Values estimated by a neural network for real and hypothetical materials (not calculations).

rhombohedral Cu1 Mg2 O8 V2 (R-3) by ML-r2SCAN+U and HSE06 -> low-frequency dielectric constant 9.4
a-C61Hf23B10O6 (2.364 g/cm3) by ML-r2SCAN+rVV10 (remark: a learned potential made the glass) -> energy of formation from the elements -0.36 eV atom⁻¹
amorphous Al2O3 with a RuHf metal gate by ML-r2SCAN meta-GGA (remark: a learned potential made the glass) -> rigid work of separation 3.01 J m-2
monoclinic Ba2 Cu2 S1 Te2 (C2/m) by ML-HSE06 hybrid DFT -> optical dielectric constant 7.13
trigonal K2 N2 Zr1 (P-3m1) by ML-r2SCAN+rVV10 -> ΔHf -0.81 eV atom⁻¹
InGaAs2(100) [P-4m2] [zincblende (110)]/AlAs(110) [F-43m] heterointerface by ML-r2SCAN+rVV10 with HSE06 band edges -> hole barrier from InGaAs2 into AlAs 0.66 eV
hexagonal barium titanium sulfide (BaTiS3) (P6_3/mmc), neutral V_Ti, Ti-rich chemical potentials by ML-r2SCAN meta-GGA -> formation enthalpy 6.20 eV
Sc5Ag2 (Cmcm), (001) surface by ML-RPBE -> RPBE ΔE_ads(*H) -1.03 eV
a-Si14Se72Te14 by ML-r2SCAN+rVV10 (remark: a learned potential made the glass) -> Young's modulus 13.1 GPa
InxGa1−xAs (x = 0.1875)/ZnxCd1−xS (x = 0.25) heterojunction (substrate: GaAs(001)) by ML-HSE06+SOC (remark: this method failed a lab check) -> electron barrier from In0.1875Ga0.8125As into Zn0.25Cd0.75S -0.22 eV
monoclinic As4 Ni5 O35 P6 Ra5 (C2/m), neutral V_O, O-rich chemical potentials by ML-r2SCAN meta-GGA -> formation enthalpy 2.37 eV
Ir(001) on a zinc blende-structured SiC(110) substrate by ML-r2SCAN+rVV10 with HSE06 band edges -> Schottky barrier height for electrons 0.91 eV
cubic Mg1 O6 Ra2 U1 (Fm-3m) by ML-r2SCAN+rVV10 -> bulk modulus B0 117 GPa
rhombohedral Al1 B2 O6 Ti1 (4-3-11) surface (R-3) by ML-r2SCAN meta-GGA -> ionization energy 4.31 eV
tetragonal Ga4 Rh5 Zr1 (110) surface (P4/mmm) by ML-r2SCAN meta-GGA -> γ_surf 1.62 J m-2
bilayer TaS2Br2 by ML-r2SCAN+rVV10 (remark: this method failed a lab check) -> separation work 0.224 J m-2